Formula  Symmetry  Case  Theory  Remark  Result
Zn25.5W8.8B5.6O60.2 glass  -  -  ML-r²SCAN+rVV10  a learned potential made the glass  mean bond distance 1.89 Å
KTl3Cu4O4  Cm  at 300 K  ML-r²SCAN+U  -  cutoff frequency for 90% of the phonon heat transport 163 cm-1
SrLaGaS4  P2_1/m  -  ML-r²SCAN+rVV10 shifted to the HSE06 gap  -  maximum theoretical PV efficiency for a 0.5-micrometer-thick absorber (direct absorption only) 2 %
Mn3CoS4  I-42m  -  ML-DFT-r2SCAN  -  elastic constant C66 26 GPa
Ba4AuBi2  R-3m  -  ML-DFT-r2SCAN  -  ε2^inter(0.75 eV) 8
BrI7  P-1  -  ML-r²SCAN+rVV10 shifted to the HSE06 gap  -  direct-transition absorption onset at α = 1 × 10⁴ cm⁻¹ 2.1 eV
Mn3Pd4Ge  I4/mmm  -  ML-DFT-r2SCAN  -  ΘD 316 K
Mg2Rh5PtB2  P4/mbm  -  ML-DFT-r2SCAN  -  L* 81